Surrogate-model predictions for real and hypothetical materials

We ran ML-r2SCAN on rhombohedral ZnFe3Y2Si4 in No. 160 and found that its estimated energy band gap is 0.00 eV. When glassy calcium-niobium-oxygen-hydrogen (42 at.% Ca, 11 at.% Nb, 7 at.% O and 40 at.% H, 1.950 g/cm3) is calculated with ML-r2SCAN+rVV10 (remark: a learned potential made the glass), the Young's modulus E is 42.5 GPa. When non-crystalline iron-tantalum-phosphorus (65 at.% Fe, 16 at.% Ta and 19 at.% P) is calculated with ML-r2SCAN (remark: a learned potential made the glass), the dens. is 9.31 g/cc. When a (0001)-oriented rhombohedral Y3GeTeSe2 surface in No. 166 is calculated with ML-r2SCAN, the specific surface energy is 0.09 J m-2. When Ti5NbZn4 in P4/mmm is calculated with ML-r2SCAN, the formation enthalpy is -0.17 eV atom⁻¹. When tetragonal Sn2AuPd7 in No. 139 is calculated with ML-r2SCAN, the Drude plasma energy ħΩ_p is 5.02 eV. When glassy GeS9 is calculated with ML-r2SCAN+D3 (remark: a learned potential made the glass), the formation energy per atom (ΔE_f) is -0.05 eV atom⁻¹. We ran ML-r2SCAN on Mg6PtCu2 in C2/m and found that its Drude plasma energy ħΩ_p is 6.47 eV.